Estimates, from a fitted model

Keep in mind that the ML-estimated band gap of Sr₂EuS₃ is 1.75 electron-volts.